Surrogate-model predictions

[ML-r2SCAN+rVV10] Al3Sc(111)/YAlO3(100) interface (remark: this method failed a lab check: a work of adhesion's change between two substrates): work of interfacial separation per unit area = 1.47 J m-2